A fitted model's guesses (not calculations):

We ran ML-DFT (r2SCAN) on HfSn deposited on a-HfSiO4 (remark: a learned potential made the glass) and found that its unrelaxed work of separation is 0.91 J/m².
We ran ML-DFT (r2SCAN) on amorphous 73.4SiO2–26.6Sc2O3 (mol%) (remark: a learned potential made the glass) and found that its static dielectric constant is 8.5.